Approximate values from a learned model for real and hypothetical materials (not calculations).

* Sc2OSe2 (Ibam, #72): ML-r2SCAN shifted to the HSE06 gap predicted absorption onset relative to the band gap 1.214 eV
* UMo2O8 (Pban, #50): ML-r2SCAN+U shifted to the HSE06 gap predicted absorption onset relative to the band gap 0.119 eV